Approximate values: calculated results with some random noise added.

Approximate r2SCAN+rVV10 with HSE06 band edges predicts the φBn for P4/mbm Ta3B2(100) on P-4m2 AlInAs2(100) [zincblende (110)] (remark: this method failed a lab check: a barrier's change between two metals on one substrate) to be 0.27 eV.
This section concerns Ge on (001)-oriented Si0.25Ge0.75 with C occupying Ge or Si lattice sites at the interface (areal density 0.79 × 10¹⁴ cm⁻²) (remark: the alloy is an ordered stand-in), whose shift of ΔEv and ΔEc (Ge − Si0.25Ge0.75) in approximate r2SCAN is about -0.01 eV.
With exchange and correlation described by approximate r2SCAN, the E(d = 4.26 Å) − E(nearest pair) for q = -3 (lowest found) for the (F_O–V_Sn) defect complex in rutile SnO2 (remark: F_O–v_Sn can rearrange into a lower defect) is about 1.74 eV.
Entry for amorphous Hf0.8La0.2O1.9 on Ge (remark: this method failed its lab check): approximate r2SCAN with hybrid band edges, after melting in r2SCAN valence band offset (barrier for holes) = about 2.55 eV.
In this work, the conduction band discontinuity ΔEc (positive if higher in In0.25Ga0.75As) for the Al0.75Ga0.25As0.625Sb0.375/InGaAs (In fraction 0.25) interface on InP(001) at the approximate HSE06+SOC level is about -0.65 eV.
Estimated conduction band discontinuity ΔEc (positive if higher in MoTeSe) for MoTeSe on CdPSe3 (approximate r2SCAN+rVV10 with HSE06 band edges): about -0.05 eV.
Approximate HSE06 predicts the (0/+) thermodynamic transition level below the conduction band edge for the (Ge_In–Zn_In) defect complex in bixbyite In2O3 (Ia-3, cubic) to be about 2.8 eV.
Method: approximate r2SCAN+rVV10 with HSE06 band edges; property: conduction band discontinuity ΔEc (positive if higher in Mo0.5W0.5Te2); structure: Mo0.5W0.5Te2 on PtSe2; value: 0.34 eV.
Using approximate r2SCAN, we find that the grain boundary segregation energy for the lowest-energy site for the Cu host with F solute at T = 450 K is about -1.15 eV.
As for Hf_i diffusion in Y2O3 (Ia-3, cubic, bixbyite, q = +2), the 3D migration energy barrier Em with approximate HSE06 comes out at about 2.38 eV.
As for Cl_i diffusion in Sc2O3 (Ia-3, cubic, bixbyite, q = -1) (remark: In r2SCAN a form with the displaced host atom further from the guest, or the host further rearranged, lies up to 0.6 eV below the lowest compact form), the 3D migration energy barrier Em with approximate HSE06 comes out at 1.4 eV.
As for the (C_N–V_Al) defect complex in AlN (remark: C_N–v_Al(0) can rearrange into a lower defect; C_N–v_Al can rearrange into a lower defect; v_Al can rearrange into a lower defect), the binding energy Eb (neutral pair from neutral constituents, energy released on pairing) with approximate HSE06 comes out at about 2.38 eV.
In the approximate HSE06 description of Mg on C's site next to Mg on C's site in C (Fd-3m), the binding energy Eb (neutral pair from neutral constituents, energy released on pairing) is 2.7 eV.
For Pt_i diffusion in AlN (q = 0), approximate r2SCAN gives the three-dimensional diffusion barrier (upper limit) as 1.7 eV.
Checked the approximate r2SCAN with HSE06 band edges φBn for TaMoN deposited on Si(110) (remark: this method failed its lab check) and got about 0.41 eV.
The short answer is that the approximate HSE06 metastable (4+/5+) thermodynamic transition level above the valence band edge for the (N_O–H_i) defect complex in bixbyite In2O3 (Ia-3, cubic) (remark: N_O–H_i(+4) may not be converged) is -0.31 eV.
As for Ta on Hf's site next to Y on Hf's site in HfZrO4 (Pc, an ordered alloy), the metastable (3−/2−) thermodynamic transition level above the valence band edge with approximate r2SCAN comes out at about 4.30 eV.
We report the approximate HSE06+SOC conduction band discontinuity ΔEc (positive if higher in InAs0.4375P0.5625) for the In0.6875Ga0.3125As0.5625P0.4375/InAsP (P fraction 0.5625) interface on InP(001) as about 0.07 eV.
